compound, method, remark, W_sep (unrelaxed) [J m⁻²]
Mo3Zn gate electrode on a-SiO2, ML-r2SCAN, a learned potential made the glass, 0.82